# Approximate values from a learned model for real and hypothetical materials

With ML-r²SCAN, we obtain for Bi$_{2}$W(20$\bar{1}$) (space group C2/m) an E$_{ads}$ of CO (r2SCAN) of -0.60 eV.